According to ML-HSE06 hybrid DFT, orthorhombic Al<sub>2</sub>LiO<sub>2</sub>N (Cmc2<sub>1</sub>, #36) has an electronic dielectric constant of 3.08.
At the ML-r2SCAN meta-GGA level, rhombohedral Ag<sub>2</sub>Rb<sub>2</sub>GeO<sub>4</sub> (R-3, #148) shows an electronic dielectric constant of 3.41.
At the ML-r2SCAN meta-GGA level, Gd2SiO5 (C2/c) shows an electronic dielectric constant of 3.46.
According to ML-r2SCAN meta-GGA, pyrochlore Ti<sub>2</sub>Er<sub>2</sub>O<sub>7</sub> has an electronic dielectric constant of 5.41.